Crystal; Symmetry; Method; Result
PbSn2Sr6Se9Cl6; P1; ML-r²SCAN; ε_∞ (r2SCAN) 5.26
Cs5AgBi2 intermetallic; R-3m; ML-r²SCAN; optical permittivity ε_opt 6.83
C9H11NO6S; P-1; ML-r²SCAN; ε_∞ (r2SCAN) 2.74
Sr3Zn2Si4As10; Cc; ML-r²SCAN; ε_∞ (r2SCAN) 11.0
Eu2H3At; P-3m1; ML-HSE; optical permittivity ε_opt 5.58
Mn3Zn5Te3S5; P21/m; ML-HSE; optical permittivity ε_opt 6.10
SrHo2AlGaO7; I4/mmm; ML-HSE; optical permittivity ε_opt 3.72
Na3Sc5BiB4RhO18; P-1; ML-HSE; optical permittivity ε_opt 3.68
Na4Y3BiO8; R-3m; ML-HSE; optical permittivity ε_opt 3.66
Cu4O4N; P-1; ML-r²SCAN and HSE06; optical permittivity ε_opt 5.66
CuSiO3; P63/m; ML-r²SCAN+U and HSE06; optical permittivity ε_opt 2.76
Ac2ONBr; I-4m2; ML-r²SCAN; ε_∞ (r2SCAN) 4.92
lithium manganese bromide LiMnBr3; Pnma; ML-HSE; optical permittivity ε_opt 3.64
Sc3Sn2SbO9; I-42m; ML-HSE; optical permittivity ε_opt 4.70
BaCa3Zr4O12; P41; ML-HSE; optical permittivity ε_opt 4.03
Ti3Ca2K30Br12O17; P21/m; ML-HSE; optical permittivity ε_opt 2.48
Mg3P2O8; P21/c; ML-HSE; optical permittivity ε_opt 2.41
Na2PdTi2O7; C2/c; ML-r²SCAN; optical permittivity ε_opt 5.02
thallium lead chloride TlPbCl3; Pnma; ML-r²SCAN and r²SCAN+rVV10; optical permittivity ε_opt 4.29
calcium selenide CaSe3; P-421m; ML-r²SCAN; ε_∞ (r2SCAN) 8.5
Au3NbSe4; P-43m; ML-HSE; optical permittivity ε_opt 7.12
gadolinium gallium oxide GdGaO3; P63cm; ML-r²SCAN; ε_∞ (r2SCAN) 4.01
calcium gallium oxide CaGa2O4; Fd-3m; ML-HSE; optical permittivity ε_opt 3.47
La2C3N6; R-3c; ML-HSE; optical permittivity ε_opt 3.38
RbAlTiO4; Pna21; ML-r²SCAN; ε_∞ (r2SCAN) 2.72
strontium fluoride SrF2; C2/c; ML-HSE; optical permittivity ε_opt 2.11
RbAc(SeO3)2; Cc; ML-r²SCAN; ε_∞ (r2SCAN) 3.09
Th2H2TeSe2; R-3m; ML-r²SCAN and r²SCAN+rVV10; optical permittivity ε_opt 7.49
C3H5LiO4; P21/c; ML-HSE; optical permittivity ε_opt 2.26
chalcopyrite-type BeSiP2; -; ML-r²SCANh; optical permittivity ε_opt 8.2
GaB4As5; I-4; ML-r²SCAN; ε_∞ (r2SCAN) 10.5
Cd3In2O6; C2; ML-r²SCANh; optical permittivity ε_opt 4.55